Estimates for ideal, clean interfaces

{"compound": "cubic ZnS(110)/rhombohedral Y₆WO₁₂(011̄2)", "method": "estimated r2SCAN+rVV10", "work of separation per unit area [J/m²]": 1.31}
{"compound": "rhombohedral CaCO₃(0001)/rhombohedral YOF(0001)", "method": "estimated r2SCAN+rVV10", "work of separation per unit area [J/m²]": 0.64}
{"compound": "Pm-3m PdCu3(110) on P63/mmc AlTi4N3(0001)", "method": "estimated r2SCAN+rVV10", "work of separation per unit area [J/m²]": 4.47}
{"compound": "Au(001)/Ti-terminated Ti₂GaC(0001) (211 MAX type)", "method": "estimated r2SCAN+rVV10", "remark": "this method has passed no lab check, and failed one on pairs that react", "interface separation energy [J/m²]": 4.53}
{"compound": "P63/mmc Zr(0001) on I-42d AgAlS2(101)", "method": "estimated r2SCAN+rVV10", "remark": "this method failed a lab check: work of separation", "work of separation per unit area [J/m²]": 2.53}
{"compound": "orthorhombic CaAg(111)/orthorhombic AlInN₂(010) [wurtzite (10-10)]", "method": "estimated r2SCAN+rVV10", "remark": "this method failed a lab check: work of separation", "work of separation per unit area [J/m²]": 2.27}
{"compound": "cubic HfRu(110)/orthorhombic CaTiO₃(010)", "method": "estimated r2SCAN+rVV10", "remark": "this method failed a lab check: work of separation", "work of separation per unit area [J/m²]": 2.39}
{"compound": "monoclinic AlNbO₄(201̄)/cubic MnS(100)", "method": "estimated r2SCAN+rVV10", "work of separation per unit area [J/m²]": 0.71}
{"compound": "tetragonal MnPd(101)/trigonal La₂O₂Se(0001)", "method": "estimated r2SCAN+rVV10", "remark": "this method failed a lab check: work of separation", "work of separation per unit area [J/m²]": 1.31}
{"compound": "tetragonal CuInSe₂(101)/half-Heusler LiAlSi(110)", "method": "estimated r2SCAN+rVV10", "work of separation per unit area [J/m²]": 1.05}
{"compound": "monoclinic Ta₂Te₃(201̄)/AlB2-type YSi₂(101̄1)", "method": "estimated r2SCAN+rVV10", "work of separation per unit area [J/m²]": 0.53}
{"compound": "C2/c NdB3O6(10-1) on F-43m ZnSe(100)", "method": "estimated r2SCAN+rVV10", "work of separation per unit area [J/m²]": 0.44}
{"compound": "Pnnm RuSb2(110) on Pnma CaSnO3(100)", "method": "estimated r2SCAN+rVV10", "work of separation per unit area [J/m²]": 0.95}
{"compound": "Fm-3m Al(111) on R-3m RbHoS2(0001)", "method": "estimated r2SCAN+rVV10", "remark": "this method failed a lab check: work of separation", "work of separation per unit area [J/m²]": 0.21}
{"compound": "F-43m GaP(100) on I-4 Cu2ZnSnS4(100)", "method": "estimated r2SCAN+rVV10", "work of separation per unit area [J/m²]": 2.92}
{"compound": "bcc Li(110)/cubic LiBr(100)", "method": "estimated r2SCAN+rVV10", "remark": "this method failed a lab check: work of separation", "work of separation per unit area [J/m²]": 0.34}